Estimates, from a fitted model

# ML-estimated incompressibility [GPa]; ML-estimated linear thermal expansion coefficient [10⁻⁶/K]
GaB₂: 155 11.4
MnO₄Cl₂ (Fd3̄m, No. 227): 17.1 27.6
CoAuO₃: 131 8.5
C5.94Se0.06H5O: 11.1 30.3
STiAs: 106 11.5
Ag₆CdS₄: 58 17.7
TiB₄: 239 6.3
Mg2Cd3Se5: 51 4.3
Pr₆SiHg₃O₁₄: 116 9.2
BaPbF₄: 49.3 22.3
MoO4P: 79 8.4
CuSn₂: 72 18.1
Ti₂SnH₁₂C₄: 18.7 21.3
Rb2CaC2O6: 45.4 22.1
FeGe₃Te: 58 15.2
TlCrS₃: 36.6 14.5
P₂Se: 14.1 17.1
CsO₃: 15.9 39.8
K₃Pr₂Sb₂P: 29.6 20.8
Al0.768Ge0.032Co6.32W0.88: 209 10.9
BaO₆TeTi: 85 8.1
Cs₀.₈₃Fe₁.₄₆₂Ni₀.₂₅₈Se₂: 23.4 21.6
PrTbO₃: 148 9.5
NbGeTe3: 42.4 12.3